Surrogate-model predictions for real and hypothetical materials (not first-principles results).

tetragonal ZrTiGe (P4/nmm)
functional: ML-r2SCAN
ε_2 at 5 eV excluding the intraband (Drude) term: 8.9